HfC/c-BN(110) Schottky contact / ML-r²SCAN / interfacial energy per unit area (γ_int): 3.7 J/m^2
Ti5Ge3 on InAlP2(001) / ML-r²SCAN / interfacial energy per unit area (γ_int): 0.0 J/m^2
TaNi₂Ga/SiGe(100) Schottky contact / ML-r²SCAN / interfacial energy per unit area (γ_int): 0.6 J/m^2
ErSi/BeTe(001) Schottky contact / ML-r²SCAN / interfacial energy per unit area (γ_int): -0.1 J/m^2